hexagonal SrLaAl4 intermetallic in P6/mmm; ML-r²SCAN; interband ε2 (0.5 eV): 24.3